Machine-learning estimates, not calculations

At the ML-DFT (r2SCAN) level, interstitial Ge (Ge_i) diffusion in rock salt MgO [Fm-3m, no. 225] (q=+4) shows a migration barrier of 2.39 eV.

According to ML-hybrid DFT (HSE06), interstitial Nb (Nb_i) diffusion in α-quartz GeO2 [P3_121, no. 152] (q=+1) has a migration barrier of 1.55 eV.